Estimates for ideal, clean interfaces

Calculations on the FeNi3(100) [Pm-3m]/tantalum digermanide (10-10) [P6_222] interface with ML-predicted r2SCAN+rVV10 yield a work of separation of 3.92 J m⁻².
With ML-predicted r2SCAN+rVV10, we obtain for the PaAs2(001) [P4/nmm]/zirconium silicon sulfide (001) [P4/nmm] interface a work of separation of 0.44 J m⁻².
With ML-predicted r2SCAN+rVV10, we obtain for P42/mnm GeO2(110) on Pna21 BiInO3(010) a work of separation of 2.11 J m⁻².
Calculations on Pnnm Pd2B(010) on P42/m PdS(001) with ML-predicted r2SCAN+rVV10 (remark: this method failed a lab check: work of separation) yield a work of separation of 2.22 J m⁻².
Calculations on the thorium monotelluride (100) [Pm-3m]/scandium digermanide (010) [Cmcm] interface with ML-predicted r2SCAN+rVV10 yield a work of separation of 4.04 J m⁻².
With ML-predicted r2SCAN+rVV10, we obtain for Im-3m Mo(110) on P-6m2 GaSe(0001) (remark: this method failed a lab check: work of separation) a work of separation of 1.23 J m⁻².
Calculations on the Te2SO7(010) [Pmn2_1]/sodium bromide (100) [Fm-3m] interface with ML-predicted r2SCAN+rVV10 yield a work of separation of 0.06 J m⁻².
Calculations on Fm-3m PrH2(111) on R3c Ag3AsS3(11-20) with ML-predicted r2SCAN+rVV10 (remark: this method failed a lab check: work of separation) yield a work of separation of 1.49 J m⁻².
Calculations on the Hf3Al3C5(0001) [P6_3/mmc]/Ta2Ni(211) [I4/mcm] interface with ML-predicted r2SCAN+rVV10 yield a work of separation of 3.6 J m⁻².
With ML-predicted r2SCAN+rVV10, we obtain for Pnma PtSi(101) on P-62m CaAgAs(10-10) (remark: this method failed a lab check: work of separation) a work of separation of 2.06 J m⁻².
With ML-predicted r2SCAN+rVV10, we obtain for the copper(111) [Fm-3m]/germanium(100) [Fd-3m] interface (remark: this method failed a lab check: work of separation) a work of separation of 2.11 J m⁻².
With ML-predicted r2SCAN+rVV10, we obtain for the potassium lanthanum sulfide (10-14) [R-3m]/CdZnTe2(112) [P-4m2] [zincblende (110)] interface a work of separation of 0.45 J m⁻².
Calculations on the Pd3Te2(010) [Cmcm]/dinickel boride (101) [I4/mcm] interface with ML-predicted r2SCAN+rVV10 yield a work of separation of 2.74 J m⁻².
Calculations on the lead telluride (100) [Fm-3m]/magnesium cyanamide (01-12) [R-3m] interface with ML-predicted r2SCAN+rVV10 yield a work of separation of 0.3 J m⁻².
With ML-predicted r2SCAN+rVV10, we obtain for Imm2 SrSi6N8(010) on R-3m KLaTe2(0001) a work of separation of 0.35 J m⁻².
With ML-predicted r2SCAN+rVV10, we obtain for the ferric oxide (10-11) [R-3c]/disilicon dinitride oxide (110) [Cmc2_1] interface a work of separation of 2.42 J m⁻².
Calculations on the CuAu3(110) [Pm-3m]/hafnium tritelluride (001) [P2_1/m] interface with ML-predicted r2SCAN+rVV10 yield a work of separation of 1.29 J m⁻².
Calculations on the tantalum(111) [Im-3m]/tungsten(110) [Im-3m] interface with ML-predicted r2SCAN+rVV10 yield a work of separation of 5.36 J m⁻².
With ML-predicted r2SCAN+rVV10, we obtain for the nickel germanide (001) [Pnma]/yttrium disilicide (10-11) [P6/mmm] interface a work of separation of 2.05 J m⁻².
Calculations on P63/mmc Nb2GaC(0001) on R-3m B13C2(0001) with ML-predicted r2SCAN+rVV10 yield a work of separation of 5.03 J m⁻².
With ML-predicted r2SCAN+rVV10, we obtain for the lead iodide (0001) [P6_3mc]/germanium(110) [Fd-3m] interface a work of separation of 0.26 J m⁻².
With ML-predicted r2SCAN+rVV10, we obtain for the Hf2Ge(101) [I4/mcm]/dizirconium silicide (101) [I4/mcm] interface a work of separation of 3.82 J m⁻².
Calculations on the NbRu(101) [P4/mmm]/zirconia(100) [P4_2/nmc] interface with ML-predicted r2SCAN+rVV10 (remark: this method failed a lab check: work of separation) yield a work of separation of 2.29 J m⁻².
With ML-predicted r2SCAN+rVV10, we obtain for the silver zinc tin sulfide (001) [I-42m]/zinc selenide (110) [F-43m] interface a work of separation of 0.44 J m⁻².
Calculations on Fm-3m PtSn2(110) on Im-3m W(110) with ML-predicted r2SCAN+rVV10 yield a work of separation of 3.32 J m⁻².
Calculations on Fm-3m TiC(100) on R-3m CuFeO2(01-12) with ML-predicted r2SCAN+rVV10 (remark: this method failed a lab check: work of separation) yield a work of separation of 2.22 J m⁻².
With ML-predicted r2SCAN+rVV10, we obtain for F-43m ZnSe(110) on Pnma CsPbBr3(010) a work of separation of 0.4 J m⁻².
Calculations on the copper indium sulfide (110) [I-42d]/selenium(10-10) [P3_121] interface with ML-predicted r2SCAN+rVV10 yield a work of separation of 0.29 J m⁻².
With ML-predicted r2SCAN+rVV10, we obtain for the PtAl(100) [P2_13]/SrPd2(100) [Fd-3m] interface a work of separation of 2.4 J m⁻².
With ML-predicted r2SCAN+rVV10, we obtain for Pd(111) on Sr-ended SrHfO3(101) (orthorhombic perovskite structure) (remark: this method failed a lab check: a work of adhesion's change between two substrates) a work of separation of 1.16 J m⁻².
With ML-predicted r2SCAN+rVV10, we obtain for strontium molybdate (001) (scheelite type) covered by strontium(001) (remark: this method failed a lab check: a work of adhesion's change between two substrates) a work of separation of 0.81 J m⁻².
Calculations on yttrium orthovanadate (110) (zircon type) covered by scandium(0001) with ML-predicted r2SCAN+rVV10 (remark: this method failed a lab check: a work of adhesion's change between two substrates) yield a work of separation of 2.49 J m⁻².